VFePt14 [P4/mmm]
functional: ML-r2SCAN meta-GGA
bulk resistivity × electron mean free path: 8.8 ×10⁻¹⁶ Ω m²

hexagonal La7NiPt4 [P6/mmm]
functional: ML-r2SCAN meta-GGA
bulk resistivity × electron mean free path: 22.8 ×10⁻¹⁶ Ω m²